Calculated results with some random noise added

1. monoclinic HfO2 in P21/c, S on O's site next to Zr on Hf's site: approximate hybrid DFT (HSE06) (+4/+2) thermodynamic transition level above the valence band edge 1.14 eV
2. 4H-SiC, B atom occupying a C lattice site neighboring Si on the C site: approximate hybrid DFT (HSE06) (0/-1) thermodynamic transition level above the valence band edge 0.81 eV